# Approximate values from a learned model for real and hypothetical materials (not first-principles results)

ML-r2SCAN+rVV10 with HSE06 band edges run on single-layer MoSSe (Se side down) contacted by graphite (remark: this method failed a lab check) finished: n-type Schottky barrier = 0.88 eV